Machine-learning estimates, not calculations

1. P6_3/mmc Zr (10-10)/R-3c PrAlO3 (01-12) stack: surrogate r2SCAN+rVV10 (remark: this method failed a lab check: work of separation) interface separation energy 2.04 J m-2
2. P6_3/mmc C (0001)/P6/mmm LaZn5 (0001) stack: surrogate r2SCAN+rVV10 interface separation energy 0.64 J m-2
3. P4/mmm K2PtCl4 (201)/P4_2/nmc ZrO2 (100) stack: surrogate r2SCAN+rVV10 interface separation energy 0.55 J m-2
4. P4/mmm TiAl(001) on Pnma ZrPtGe(100): surrogate r2SCAN+rVV10 interface separation energy 4.39 J m-2
5. P4_2/mnm Bi2MgO6 (100)/P2/c ScNbO4 (010) stack: surrogate r2SCAN+rVV10 interface separation energy 1 J m-2
6. P4/mmm FePd (101)/I4/mmm La2BiO2 (103) stack: surrogate r2SCAN+rVV10 interface separation energy 1.65 J m-2
7. P6_3/mmc ScAl3C3 (0001)/Cmcm BaPdS2 (010) stack: surrogate r2SCAN+rVV10 interface separation energy 2.02 J m-2
8. Sc (0001) on top of zircon-structured ZrSiO4 (101): surrogate r2SCAN+rVV10 (remark: this method failed a lab check: a work of adhesion's change between two substrates) work of interfacial separation per unit area 2.16 J m-2
9. P6_3/mmc Ta2GaC (0001)/Pm-3m ZrRu (110) stack: surrogate r2SCAN+rVV10 interface separation energy 5.06 J m-2
10. Pbam Ru5Si3 (100)/P4_2/n Zr3Si (100) stack: surrogate r2SCAN+rVV10 interface separation energy 4.82 J m-2
11. I4/m Ta4N5 (100)/P6_3mc CuI (10-10) stack: surrogate r2SCAN+rVV10 (remark: this method failed a lab check: work of separation) interface separation energy 1.26 J m-2
12. P21/c Co2Al9(101) on P63/mmc GaS(0001): surrogate r2SCAN+rVV10 (remark: this method failed a lab check: work of separation) interface separation energy 0.68 J m-2
13. P4_2/mnm CoGa3 (111)/Fm-3m SnTe (111) stack: surrogate r2SCAN+rVV10 (remark: this method failed a lab check: work of separation) interface separation energy 1.12 J m-2
14. I4/mmm Y2BiO2(103) on P-62m TaN(11-20): surrogate r2SCAN+rVV10 interface separation energy 1.65 J m-2
15. Fm-3m Co (100)/Fddd TiSi2 (111) stack: surrogate r2SCAN+rVV10 interface separation energy 3.95 J m-2
16. Pm-3m NbO (110)/P6_3/mmc MoTe2 (0001) stack: surrogate r2SCAN+rVV10 (remark: this method failed a lab check: work of separation) interface separation energy 0.63 J m-2
17. Cmcm ZrSi2 (010)/Pnma NiSi (111) stack: surrogate r2SCAN+rVV10 interface separation energy 3.56 J m-2
18. P6_3/m Nb3Se4 (11-20)/F-43m BeS (111)A stack: surrogate r2SCAN+rVV10 (remark: this method failed a lab check: work of separation) interface separation energy 0.54 J m-2
19. I4_1/amd WB (112)/Fm-3m Au (100) stack: surrogate r2SCAN+rVV10 interface separation energy 2.75 J m-2
20. Pm-3m YAg (111)/Pm-3m LaPd3 (111) stack: surrogate r2SCAN+rVV10 interface separation energy 2.27 J m-2
21. R-3m HgIn(01-12) on I-42d CuInTe2(103): surrogate r2SCAN+rVV10 (remark: this method failed a lab check: work of separation) interface separation energy 0.82 J m-2
22. Cmc2_1 Cs2S3 (010)/Fm-3m LiCl (100) stack: surrogate r2SCAN+rVV10 interface separation energy 0.23 J m-2
23. Fe (110) on top of anti-CdI2-structured Ta2C (01−11): surrogate r2SCAN+rVV10 (remark: this method has passed no lab check, and failed one on pairs that react) work of interfacial separation per unit area 4.34 J m-2
24. Cmcm ZrSi (001)/F-43m CdS (110) stack: surrogate r2SCAN+rVV10 (remark: this method failed a lab check: work of separation) interface separation energy 1.39 J m-2
25. Pnma NiSi (111)/P4/mbm Mo3B2 (100) stack: surrogate r2SCAN+rVV10 interface separation energy 5.22 J m-2
26. Fm-3m ScSe (100)/Fm-3m YSb (100) stack: surrogate r2SCAN+rVV10 interface separation energy 0.64 J m-2
27. P6/mmm NbAu2 (10-10)/I4/mmm Bi2O2Te (112) stack: surrogate r2SCAN+rVV10 (remark: this method failed a lab check: work of separation) interface separation energy 3 J m-2
28. Pm-3m HfIr3(111) on Fm-3m Co2FeAl(110): surrogate r2SCAN+rVV10 interface separation energy 4.62 J m-2
29. P6/mmm FeSn (20-21)/P2_1 HfZrO4 (001) [ferroelectric hafnia (100)] stack: surrogate r2SCAN+rVV10 (remark: this method failed a lab check: work of separation) interface separation energy 0.77 J m-2
30. Fm-3m ZrC (100)/Fm-3m GeTe (100) stack: surrogate r2SCAN+rVV10 (remark: this method failed a lab check: work of separation) interface separation energy 1.35 J m-2
31. Nb (110) on top of rock salt-structured ZrN (110): surrogate r2SCAN+rVV10 (remark: this method has passed no lab check, and failed one on pairs that react) work of interfacial separation per unit area 3.83 J m-2
32. Pm-3n Nb3Sn (110)/Fm-3m NaBr (110) stack: surrogate r2SCAN+rVV10 (remark: this method failed a lab check: work of separation) interface separation energy 0.74 J m-2